Surrogate-model predictions

{"compound": "tetragonal Ta5Ge3(110) on top of trigonal ThCu2P2(0001)", "method": "ML-r2SCAN+rVV10", "remark": "this method failed a lab check: work of separation", "interface separation energy [J m⁻²]": 2.6}
{"compound": "Im-3m Li(110) on Cmcm CaTi2O4(021)", "method": "ML-r2SCAN+rVV10", "interface separation energy [J m⁻²]": 2.1}
{"compound": "orthorhombic AgCu2PS4(010) on top of enargite-type Cu3PSe4(010)", "method": "ML-r2SCAN+rVV10", "interface separation energy [J m⁻²]": 0.8}
{"compound": "hexagonal Hf5Ge3(10-11) on top of B2 TiTc(111)", "method": "ML-r2SCAN+rVV10", "interface separation energy [J m⁻²]": 4.4}
{"compound": "tetragonal VNi3(112) on top of foordite SnNb2O6(001)", "method": "ML-r2SCAN+rVV10", "remark": "this method failed a lab check: work of separation", "interface separation energy [J m⁻²]": 2}